# Surrogate-model predictions for possibly hypothetical materials

With ML-r2SCAN+rVV10, we obtain for hexagonal AlN(10-10) on orthorhombic AuSn4(001) (remark: this method failed a lab check) a work of separation of 1.34 J/m².